A fitted model's guesses (not simulated directly)

compound & space group & system & functional & result \\
\hline
Ag3TaSe4 & P-43m & (1 0 0) face & ML-r2SCAN & IP 4.48 eV \\
Pd(100)–monolayer SnS interface & - & - & ML-r2SCAN+rVV10 & work per unit area to rigidly separate the interface 2.48 J m⁻² \\
Ir2CuGe3 & Cmmm & - & ML-r2SCAN & shear modulus μ 63 GPa \\
Cr2Ta2SiO9 & R3c & (10-10) surface & ML-r2SCAN & IP 5.19 eV \\